Approximate values: calculated results with some random noise added.

Entry for Bi in place of As or P at the interface of In0.5Ga0.5P on GaAs(001) (0.78×10¹⁴ per cm²): approximate DFT-r2SCAN shift in band alignment of In0.5Ga0.5P with respect to GaAs = about 0.0 eV.
Here the shift in band alignment of In0.25Ga0.75As with respect to GaAs for the B-for-Ga or B-for-In substitution at the heterointerface of In0.25Ga0.75As on (001)-oriented GaAs (1.56 × 10¹⁴ atoms per square centimeter) is given by approximate DFT-r2SCAN as -0.02 eV.
In the approximate DFT-r2SCAN description of the Al-for-Ga or Al-for-In substitution at the heterointerface of In0.25Ga0.75As on (001)-oriented GaAs (1.56 × 10¹⁴ atoms per square centimeter), the shift in band alignment of In0.25Ga0.75As with respect to GaAs is -0.01 eV.
Method: approximate DFT-r2SCAN; property: shift in band alignment of In0.5Al0.5As with respect to In0.5Ga0.5As; structure: antimony substituted for arsenic at the interface of In0.5Al0.5As grown on In0.5Ga0.5As(001) (1.44 × 10¹⁴ atoms per square centimeter); value: 0.0 eV.
For P in place of N at the interface of AlN on GaN(0001) (0.71×10¹⁴ per cm²), we find the approximate DFT-r2SCAN shift in band alignment of AlN with respect to GaN to be -0.05 eV.
If approximate DFT-r2SCAN is used for antimony substituted for arsenic at the interface of Al0.5Ga0.5As grown on GaAs(001) (0.78 × 10¹⁴ atoms per square centimeter), the resulting shift in band alignment of Al0.5Ga0.5As with respect to GaAs is 0.01 eV.
According to approximate DFT-r2SCAN, the shift in band alignment of Al0.25Ga0.75N with respect to GaN for interstitial H at the Al0.25Ga0.75N/GaN(0001) interface (2.85 × 10¹⁴ atoms per square centimeter) equals about -0.08 eV.
Q: What is the approximate DFT-HSE06 shift in band alignment of In0.5Al0.5As with respect to In0.5Ga0.5As for antimony substituted for arsenic at the interface of In0.5Al0.5As grown on In0.5Ga0.5As(001) (1.44 × 10¹⁴ atoms per square centimeter)? A: about 0.0 eV.
Modelling the Zn-for-Ga or Zn-for-In substitution at the heterointerface of In0.25Ga0.75N on (0001)-oriented GaN (2.85 × 10¹⁴ atoms per square centimeter) with approximate DFT-HSE06, one finds that the shift in band alignment of In0.25Ga0.75N with respect to GaN is about 0.15 eV.
In approximate DFT-HSE06, the shift in band alignment of In0.25Ga0.75As with respect to GaAs associated with the Al-for-Ga or Al-for-In substitution at the heterointerface of In0.25Ga0.75As on (001)-oriented GaAs (1.56 × 10¹⁴ atoms per square centimeter) is 0.00 eV.
The entry for phosphorus substituted for arsenic at the interface of In0.25Ga0.75As grown on GaAs(001) (0.78 × 10¹⁴ atoms per square centimeter) records the approximate DFT-r2SCAN shift in band alignment of In0.25Ga0.75As with respect to GaAs as about 0.01 eV.
Result for interstitial O at the GaAs/Ge(001) interface (0.78 × 10¹⁴ atoms per square centimeter) (remark: a nearly equal site gives another shift), approximate DFT-r2SCAN level, band line-up shift (GaAs minus Ge): 0.03 eV.
If you need the shift in band alignment of In0.5Al0.5As with respect to InP for Fe in place of Al or In at the interface of In0.5Al0.5As on InP(001) (1.43×10¹⁴ per cm²), approximate DFT-r2SCAN gives -0.02 eV.
In the case of interstitial Cl at the In0.5Al0.5As/In0.5Ga0.5As(001) interface (1.44 × 10¹⁴ atoms per square centimeter), the shift in band alignment of In0.5Al0.5As with respect to In0.5Ga0.5As from approximate DFT-HSE06 is -0.01 eV.
